Surrogate-model predictions

Task: estimate the ML-r2SCAN+rVV10 result for rhombohedral GeTe (11-20)/orthorhombic Sr2GeSe4 (010).
Answer: work of separation 0.48 J/m²

Q: What does ML-r2SCAN+rVV10 give for P21/c MoO2(010) on Pm-3m Ca3BiN(110) (remark: this method failed a lab check: work of separation)?
A: The work of separation is 1.24 J/m².